## WBe₂ (Fd3̄m)
ML-r2SCAN meta-GGA results
rigidity modulus: 195 GPa

## NbIn₁₀Sn₃O₁₉ (P4mm)
ML-r2SCAN+rVV10 results
rigidity modulus: 35.4 GPa

## Nb₁₂AlZnRh₄ (I4mm)
ML-r2SCAN meta-GGA results
rigidity modulus: 69 GPa

## Sr₃Ca₁₀La₂Zn₆In₁₀Ni₄ (R3)
ML-r2SCAN meta-GGA results
rigidity modulus: 23.6 GPa

## EuOI (P4/nmm)
ML-r2SCAN+rVV10 results
rigidity modulus: 20.6 GPa

## TiVPt₆ (P4/mmm)
ML-r2SCAN meta-GGA results
rigidity modulus: 115 GPa

## CrSrAs6 (Cm)
ML-r2SCAN+rVV10 results
rigidity modulus: 27.0 GPa

## CaHfZrFe₂Cu (P3̄m1)
ML-r2SCAN meta-GGA results
rigidity modulus: 36.7 GPa

## Li₂Mn₂GeO₅ (Cmc2₁)
ML-r2SCAN+U results
rigidity modulus: 34.2 GPa

## Ca2Y2Rh3 (I213)
ML-r2SCAN meta-GGA results
rigidity modulus: 22.8 GPa

## Ca₂Mg₄ScPb₅ (C2/m)
ML-r2SCAN meta-GGA results
rigidity modulus: 20.4 GPa

## Mo₂₄Si₇P (Im3̄)
ML-r2SCAN meta-GGA results
rigidity modulus: 136 GPa